Estimates for ideal, clean interfaces

Pt (111) in contact with wurtzite-structured BeO (10−10) by ML-estimated r2SCAN+rVV10 (remark: this method failed a lab check: a work of adhesion's change between two substrates) => work of interfacial separation per unit area 0.81 J m⁻²
ScSi (111) grown on Mg (0001) by ML-estimated r2SCAN+rVV10 => interface separation energy 1.56 J m⁻²
Ti (0001) grown on LaYO3 (110) by ML-estimated r2SCAN+rVV10 (remark: this method failed a lab check: work of separation) => interface separation energy 2.16 J m⁻²
Ir2P (111) grown on Al5C3N (0001) by ML-estimated r2SCAN+rVV10 (remark: this method failed a lab check: work of separation) => interface separation energy 1.69 J m⁻²